| crystal | space group | case | method | remark | result |
|---|---|---|---|---|---|
| C10H6N2O4 | P-1, #2 | point defect V_N | ML-DD-RSH-CAM | further charges may be stable | (0/1−) CTL above the VBM 3.08 eV |
| hexagonal yttrium disilicide (10-10) contact to rhombohedral KNdTe2(10-14), fit 2 | - | - | ML-r²SCAN+rVV10 with HSE06 band edges | this method failed a lab check; 4f levels left out | n-type SBH 0.85 eV |
| orthorhombic SrSi6N8(010)/tetragonal Ta2Se(001) | - | - | ML-r²SCAN+rVV10 | this method failed a lab check | work of separation per unit area 0.42 J m-2 |
| Ti34Ta24Si42 glass (at.%) | - | - | ML-r2SCAN | a learned potential made the glass; the modulus is about 15% above a fully relaxed glass's | Young's modulus 178 GPa |